Estimates for ideal, clean interfaces

ML-predicted r2SCAN+rVV10 run on hexagonal CoSn(0001) with a tetragonal SrGa4(112) overlayer finished: work of interfacial separation = 2.5 J m⁻²